Crystal	Space group	System	Functional	Remark	Result
Pd5AlSe	P4/mmm	Al and Pd on each other's sites, charge: 0	ML-r²SCAN	-	site-exchange energy for two neighboring atoms 1.57 eV
Li2SrTiS4	P21/c, No. 14	at 300 K	ML-r2SCAN+rVV10	-	κ<sub>L</sub> (isotopically pure) 1.43 W/(m K)
La3AlCu2Ni2Ir	P4/mmm	-	ML-r²SCAN	-	ΔH<sub>f</sub> -0.38 eV atom⁻¹
La<sub>8</sub>Si<sub>3</sub>Te<sub>4</sub>S	R-3m	-	ML-r2SCAN+rVV10	-	plasma energy ħω_p 2.82 eV
orthorhombic K4UBr7	C222	-	ML-r2SCAN+U	-	ΔH<sub>f</sub> -1.93 eV atom⁻¹
SnPd<sub>2</sub>As<sub>2</sub>(001)	C2/m	-	ML-r²SCAN	-	workfunction 4.56 eV
amorphous barium silicon calcium oxynitride (Ba<sub>0.67</sub>Si<sub>0.17</sub>Ca<sub>0.16</sub>O<sub>0.895</sub>N<sub>0.183</sub>)	-	-	ML-r2SCAN+rVV10	a learned potential made the glass	material density 4.96 g/cm^3
C6H4CuCl4O2	P212121	-	ML-r2SCAN+rVV10	-	estimated band-gap energy 1.43 eV
Cd<sub>2</sub>SeTe (110)/Ta<sub>5</sub>B<sub>6</sub> interface	-	-	ML-r²SCAN	-	specific interface energy γ<sub>i</sub> 1.75 J m⁻²
CaHf<sub>2</sub>InGa<sub>7</sub>Se<sub>12</sub>O<sub>5</sub>	Imm2	In<sub>i</sub>	ML-r2SCAN with HSE06 band edges	further charges may be stable	(+1/0) charge transition level above the VBM 2.14 eV
amorphous Si57Y43 oxynitride with 40% N	-	-	ML-HSE06	a learned potential made the glass	estimated band gap E<sub>g</sub> including band-tail states 4.32 eV
Sr6ZnCu2Sn3Ru8	Immm	-	ML-r²SCAN	-	electron-phonon resistivity at 300 K 57 μΩ·cm
amorphous Hf49Ge22Nb16Si13 oxide	-	-	ML-r²SCAN	a learned potential made the glass	total dielectric constant (electronic + ionic) 13.4
TaB on InGaAs2(001)	-	-	ML-r²SCAN	-	specific interface energy γ<sub>i</sub> 1.89 J m⁻²
a-As14Sb7Te79	-	-	an ML model of a learned potential	-	mass density ρ<sub>m</sub> 5.81 g/cm^3
CrNi3Ir	P21/m	-	ML-r²SCAN	-	bulk modulus 215 GPa
junction between LaYO<sub>3</sub> and PbZr<sub>0.75</sub>Sn<sub>0.25</sub>O<sub>3</sub> on a (001) KNbO<sub>3</sub> substrate	-	-	an ML model of a dielectric-dependent hybrid with spin–orbit coupling	this method failed a lab check	barrier height for holes going from LaYO<sub>3</sub> to PbZr<sub>0.75</sub>Sn<sub>0.25</sub>O<sub>3</sub> -0.61 eV
monolayer SnO on V(110)	-	-	ML-r2SCAN+rVV10 with HSE06 band edges	this method failed a lab check	Schottky barrier height for electrons 1.65 eV
junction between AlGaAs (Al content 12.5%) and SiGe (Ge content 87.5%) on a (001) GaAs substrate	-	-	ML-HSE06 with spin–orbit coupling	this method failed a lab check	barrier height for holes going from Al<sub>0.125</sub>Ga<sub>0.875</sub>As to Si<sub>0.125</sub>Ge<sub>0.875</sub> -0.56 eV
amorphous Sn<sub>0.72</sub>Zn<sub>0.13</sub>Ga<sub>0.08</sub>Si<sub>0.07</sub>O<sub>x</sub>	-	-	ML-r2SCAN+rVV10	a learned potential made the glass	energy of formation from the elements -1.82 eV atom⁻¹
Ba<sub>3</sub>TiS<sub>5</sub>	I4/mcm	La<sub>Ba</sub>, in the growth that favours it most	ML-r2SCAN+rVV10 with HSE06 band edges	further charges may be stable	formation energy ΔE<sub>f</sub> with the Fermi level at the center of the bandgap -0.26 eV
BaTiSi<sub>2</sub>O<sub>7</sub>	C2	-	ML-r²SCAN	without LO-TO splitting	highest Γ-point phonon frequency 1022 cm^-1
Cs<sub>3</sub>Sn<sub>2</sub>Br<sub>7</sub>	P-1	-	ML-r2SCAN+rVV10	-	electron effective mass 0.52 m0
Cd2Ga3Ge3P3O20	P-1	-	ML-PBE0	without LO-TO splitting	highest Γ-point phonon frequency 1097 cm^-1